Estimated by a model fitted to DFT

compound  functional  remark  ideal work of separation (W_sep) [J m-2]
Bi(01-12) deposited on TbAs(100)  surrogate r²SCAN+rVV10  -  0.7
Fm-3m PtSn2(111) on Pm-3m ScF3(110)  surrogate r²SCAN+rVV10  this method failed a lab check: work of separation  0.3